Surrogate-model predictions

Formula; Functional; Remark; Work of separation [J m⁻²]
cubic HoRh(110)/cubic InSb(100) stack; ML-estimated r²SCAN+rVV10; this method failed a lab check: work of separation; 1.94
cubic NbO(100)/cubic FeCo(110) stack; ML-estimated r²SCAN+rVV10; -; 4.2
cubic YIr₂(100)/tetragonal SrMoO₄(001) stack; ML-estimated r²SCAN+rVV10; this method failed a lab check: work of separation; 1.75
I4/mcm V5Si3(100) on Fm-3m PtIn2(110); ML-estimated r²SCAN+rVV10; -; 2.99
cubic Ti₃AlC(110)/rhombohedral B₆P(01-12) stack; ML-estimated r²SCAN+rVV10; this method failed a lab check: work of separation; 4
Pm-3m TiRe(111) on I4/mcm CuAl2(101); ML-estimated r²SCAN+rVV10; -; 5.02
hexagonal LaGa₂(10-12)/cubic SrHg(100) stack; ML-estimated r²SCAN+rVV10; -; 1.56
film of Cu(111) on BaWO₄(101) (scheelite type); ML-estimated r²SCAN+rVV10; this method failed a lab check: a work of adhesion's change between two substrates; 0.5